| Compound | Space group | Theory | E(next same-spin CB) − E(lowest CB) [eV] |
|---|---|---|---|
| K2SrCaCo3S6 | I-4m2 | ML-r2SCAN+rVV10 | 0.1 |
| Ac2Mn2O3Se2 | I4/mmm | ML-r²SCAN | 0.3 |
| MgCr3O(PO4)3 | P21/m | ML-r2SCAN+U | 0.1 |
| Ba3NpU2O9 | C2/m | ML-r²SCAN | 0.0 |